Estimated by a model fitted to DFT

Q: What does surrogate r²SCAN+rVV10 give for a film of AgBr(100) (Fm$\bar{3}$m) on MgAl$_2$C$_2$(10$\bar{1}$1) (P$\bar{3}$m1)?
A: The separation work is 0.93 J/m2.

Task: estimate the surrogate r²SCAN+rVV10 result for Li(110) on YTaO4(010) (M′-fergusonite structure) (remark: this method failed a lab check: a work of adhesion's change between two substrates).
Answer: ideal work of separation (W$_{sep}$) 1.18 J/m2

Task: estimate the surrogate r²SCAN+rVV10 result for a film of TaN(10$\bar{1}$0) (P$\bar{6}$m2) on SrN$_6$(001) (Fddd) (remark: this method failed a lab check: work of separation).
Answer: separation work 0.6 J/m2

Task: estimate the surrogate r²SCAN+rVV10 result for a film of CuS$_2$(100) (Pa$\bar{3}$) on SrBi$_2$Ta$_2$O$_9$(100) (Cmc2$_1$) (remark: this method failed a lab check: work of separation).
Answer: separation work 0.72 J/m2

Task: estimate the surrogate r²SCAN+rVV10 result for P-3m1 NiTe2(0001) on I4/mmm Y2BiO2(101).
Answer: separation work 0.91 J/m2

Q: What does surrogate r²SCAN+rVV10 give for Pm-3m NiAl(111) on P4/nmm InBi(001)?
A: The separation work is 2.14 J/m2.

Q: What does surrogate r²SCAN+rVV10 give for a film of In(001) (I4/mmm) on LaZn$_5$(10$\bar{1}$0) (P6/mmm)?
A: The separation work is 1.9 J/m2.

Task: estimate the surrogate r²SCAN+rVV10 result for the RuAl(110)–C-terminated antiperovskite-structured Ti$_3$AlC(111) interface (remark: this method has passed no lab check, and failed one on pairs that react).
Answer: ideal work of separation (W$_{sep}$) 4.58 J/m2

Task: estimate the surrogate r²SCAN+rVV10 result for a film of WC(10$\bar{1}$0) (P$\bar{6}$m2) on Rb$_2$S(111) (Fm$\bar{3}$m) (remark: this method failed a lab check: work of separation).
Answer: separation work 0.66 J/m2

Task: estimate the surrogate r²SCAN+rVV10 result for Pm-3m TbZn(110) on Pm-3m PdCu3(110).
Answer: separation work 3.5 J/m2

Q: What does surrogate r²SCAN+rVV10 give for a film of PtGe$_2$(110) (Pnnm) on BeSe(110) (F$\bar{4}$3m) (remark: this method failed a lab check: work of separation)?
A: The separation work is 0.39 J/m2.

Q: What does surrogate r²SCAN+rVV10 give for a film of Pt(110) (Fm$\bar{3}$m) on SrHg(110) (Pm$\bar{3}$m)?
A: The separation work is 3.56 J/m2.

Q: What does surrogate r²SCAN+rVV10 give for a film of LaAlO$_3$(110) (Pm$\bar{3}$m) on GaSb(110) (F$\bar{4}$3m)?
A: The separation work is 0.55 J/m2.

Task: estimate the surrogate r²SCAN+rVV10 result for a film of NbTe$_2$(20$\bar{1}$) (C2/m) on CdCl$_2$(0001) (R$\bar{3}$m) (remark: this method failed a lab check: work of separation).
Answer: separation work 0.25 J/m2

Task: estimate the surrogate r²SCAN+rVV10 result for a film of InSe(0001) (P6$_3$/mmc) on LiF(100) (Fm$\bar{3}$m).
Answer: separation work 0.21 J/m2

Task: estimate the surrogate r²SCAN+rVV10 result for a film of Ga$_3$PO$_7$(11$\bar{2}$0) (R3m) on BaO$_2$(110) (I4/mmm).
Answer: separation work 1.37 J/m2

Q: What does surrogate r²SCAN+rVV10 give for a film of YSi$_2$(103) (I4$_1$/amd) on CsCuO(110) (Cmcm) (remark: this method failed a lab check: work of separation)?
A: The separation work is 0.35 J/m2.

Task: estimate the surrogate r²SCAN+rVV10 result for Fm-3m GdSb(100) on P63mc MgTe(10-10) (remark: this method failed a lab check: work of separation).
Answer: separation work 0.65 J/m2

Task: estimate the surrogate r²SCAN+rVV10 result for a film of SrCl$_2$(111) (Fm$\bar{3}$m) on Te$_2$O$_5$(10$\bar{1}$) (P2$_1$).
Answer: separation work 0.46 J/m2

Task: estimate the surrogate r²SCAN+rVV10 result for F-43m NiMnSb(111) on Fm-3m NiSi2(111).
Answer: separation work 2.73 J/m2

Q: What does surrogate r²SCAN+rVV10 give for a film of YSi(010) (Cmcm) on PtSi(011) (Pnma)?
A: The separation work is 2.33 J/m2.

Q: What does surrogate r²SCAN+rVV10 give for a film of CuAu$_3$(111) (Pm$\bar{3}$m) on MoP$_2$(010) (Cmc2$_1$)?
A: The separation work is 1.76 J/m2.

Task: estimate the surrogate r²SCAN+rVV10 result for Fd-3m YIr2(111) on Pa-3 MgSe2(100) (remark: this method failed a lab check: work of separation).
Answer: separation work 3.18 J/m2

Q: What does surrogate r²SCAN+rVV10 give for a film of CaZrO$_3$(001) (Pnma) on Ga$_2$AsP(100) (P$\bar{4}$m2) [zincblende (110)]?
A: The separation work is 1.22 J/m2.